Surrogate-model predictions for materials that may not exist (not calculations)

GaAs (110) (F-43m) covered by TaAs (001) (I41md) was studied in ML-r2SCAN+rVV10 (remark: this method failed a lab check), where its work of separation per unit area equals 2.9 J/m2.
a (4 0 -1)-oriented Al3Ga2Mo surface (C2/m, No. 12) was studied in ML-r2SCAN, where its vacuum work function equals 4.3 eV.
Within ML-r2SCAN+rVV10, CsMo3SnSb2 (I-4m2) is found to have an E_f of -0.1 eV atom⁻¹.
amorphous hafnium aluminum germanium oxide (Al/(Hf+Al+Ge) = 0.29, Ge/(Hf+Al+Ge) = 0.25) was studied in ML-r2SCAN+rVV10 (remark: a learned potential made the glass), where its E equals 129 GPa.
LiSF5 (P21/c, No. 14) was studied in ML-r2SCAN (remark: without LO-TO splitting), where its top zone-centre optical mode equals 814 cm⁻¹.
RhPdAu2 (Pmc21, No. 26) was studied in ML-r2SCAN, where its rigidity modulus equals 44 GPa.
a-Sb-Te-Ge-Ta (33 at.% Te, 17 at.% Ge and 8 at.% Ta, balance Sb) was studied in ML-r2SCAN with HSE06's shift (remark: a learned potential made the glass; this method failed a lab check), where its estimated optical band gap Eg from the Tauc plot equals 0.5 eV.
Within ML-HSE06, YRu2Ge2 (I4/mmm) is found to have an estimated band gap of 0.0 eV.